Rough figures, taken from calculations and perturbed at random

With approximate HSE06, we obtain for substitutional Sc on the Si sublattice beside Ga at a Si site in 4H-SiC (P63mc) a fixed-charge binding energy for Ga_Si(-1) + Sc_Si(-1) → Ga_Si–Sc_Si(-2) of -0.84 eV.

Calculations on a C atom occupying an Al site next to interstitial H in alpha-Al2O3 (R-3c) with approximate HSE06 (remark: the host may rearrange around C_Al–H_i(-3); the host may rearrange around C_Al(-2)) yield a pair binding energy (C_Al(-2) + H_i(-1) → C_Al–H_i(-3)) of 3.43 eV.

Calculations on Fe on the Ga site next to a N vacancy in alpha-GaN with approximate HSE06 yield a fixed-charge binding energy (q = +1) of -0.24 eV.

With approximate HSE06, we obtain for a nearest-neighbor pair of strontium in place of one zirconium atom and an Al_Zr substitution in m-ZrO2 (remark: the host may rearrange around Al_Zr–Sr_Zr(0); the host may rearrange around Sr_Zr(0)) a binding energy (positive if they attract) (Al_Zr(0) + Sr_Zr(0) → Al_Zr–Sr_Zr(0)) of 1.41 eV.